Surrogate-model predictions

formula, symmetry, case, functional, E_bind for Sn_Si^{0} + Be_i^{0} ⇌ (Sn_Si-Be_i)^{0} (positive = bound) [eV]
diamond cubic Si, Fd-3m, Sn on Si's site next to interstitial Be, ML-predicted HSE06 hybrid DFT, 0.24